Output of a DFT surrogate for real and hypothetical materials (not simulated directly)

With ML-HSE06+D3, we obtain for Cd2Ag6Sn2AsP25 (P63) a predicted least direct gap of 1.3 eV.